Machine-learning estimates, not calculations

## SnO2 (P42/mnm), N in interstitial configuration in charge state -1, rutile
surrogate r2SCAN results
rate-limiting migration barrier: 1.53 eV

## ZrO2 (P21/c), interstitial Na atoms with charge +1, monoclinic
surrogate r2SCAN results
activation energy for migration: 2.03 eV

## SiC (P63mc), potassium hopping via vacancies, 4H, on C's site, paired with a vacancy of C, charge -1
ML-predicted r2SCAN results
migration barrier: 4.5 eV

## ZnSe, substitutional Fe on the Zn sublattice diffusing with a Zn vacancy with charge -1, zinc-blende
estimated HSE06 results
kinetic barrier to long-range diffusion: 1.36 eV

## β-Ga2O3, C(O) diffusing via V(O) [-2]
ML-predicted r2SCAN results
long-range migration barrier: 3.53 eV

## hafnon, HfSiO4, interstitially diffusing Mn with charge +1
ML-estimated r2SCAN results
migration energy: 0.68 eV

## HfO2 (Pca21), As_O bound to a nearest-neighbour O vacancy [-1], polar orthorhombic
ML-r2SCAN results
migration barrier: 3 eV

## La2O3 (P-3m1), substitutional Ta on the La sublattice diffusing with a La vacancy carrying total charge -1, hexagonal
ML-HSE06 results
rate-limiting migration barrier: 2.02 eV

## BN (F-43m), Br interstitial, q = -1, zinc-blende
ML-estimated HSE06 results
diffusion barrier: 2.36 eV

## wurtzite ZnO, Mn_int in the +3 charge state
ML-HSE06 results
hopping barrier for long-range diffusion: 0.92 eV

## YF3 (Pnma), Cu migration by the interstitial mechanism, orthorhombic, charge +2
ML-predicted r2SCAN results
long-range migration barrier: 1.54 eV

## GeO2 (P42/mnm), C migration by the interstitial mechanism, rutile, charge +4
ML-r2SCAN results
migration energy: 1.29 eV

## Al2O3 (R-3c), I_O-V_O pair carrying total charge +1, corundum
ML-predicted r2SCAN results
kinetic barrier to long-range diffusion: 4.9 eV

## CdTe, W on interstitial sites, q = +4, zinc-blende
estimated r2SCAN results
activation energy for migration: 1.43 eV

## SnO (P4/nmm), zirconium migration by the interstitial mechanism, tetragonal, charge +2
ML-estimated r2SCAN results
kinetic barrier to long-range diffusion: 0.91 eV

## fluorite-type CoSi2, Cr_Si bound to a nearest-neighbour Si vacancy
estimated r2SCAN results
migration barrier: 1.82 eV

## AlN (P63mc), Pt migration by the interstitial mechanism, wurtzite, charge +2
ML-estimated r2SCAN results
activation energy for migration: 1.65 eV

## GaAs (F-43m), Fe interstitial with charge 0, zinc-blende
estimated HSE06 results
migration enthalpy: 0.54 eV

## zinc-blende ZnS, diffusing Al interstitials in charge state +3
ML-r2SCAN results
migration barrier: 1.55 eV

## zinc-blende BAs, Mo in interstitial configuration carrying total charge +1
surrogate HSE06 results
activation energy for migration: 2.63 eV

## In2O3 (Ia-3), Hf on interstitial sites [+2], bixbyite
ML-predicted r2SCAN results
kinetic barrier to long-range diffusion: 1.94 eV

## WSe2, F_i with charge +1, bulk 2H
ML-predicted r2SCAN results
long-range migration barrier: 1.37 eV

## Pt (Fm-3m), Ga migration by the vacancy mechanism, fcc, on Pt's site, paired with a vacancy of Pt
estimated r2SCAN results
migration enthalpy: 1.25 eV

## BeO, Cl substituting O and migrating via a O vacancy, q = +3, wurtzite
surrogate r2SCAN results
long-range migration barrier: 2.67 eV

## Nb (Im-3m), Cl on the Nb site paired with a Nb vacancy, bcc
ML-r2SCAN results
long-range migration barrier: 1.13 eV